crystal; symmetry; theory; energy of the lowest-lying plasmon [eV]
Hf2Ti2AuC3; P-42m; ML-r2SCAN meta-GGA; 15.7